Predictions of a model fitted to DFT for known or invented materials

When Zn3Cs2F8 (space group Cmmm, no. 65) is calculated with ML-r2SCAN, the clamped-ion dielectric permittivity ε(∞) is 2.4.